Machine-learning estimates for real and hypothetical materials (not simulated directly)

formula; symmetry; method; shear modulus G [GPa]
tetragonal Ni3Ga3Ge2SbO14; P-421m, tetragonal; ML-DFT (r2SCAN); 91
ScNi4In; Cmmm; ML-DFT (r2SCAN); 64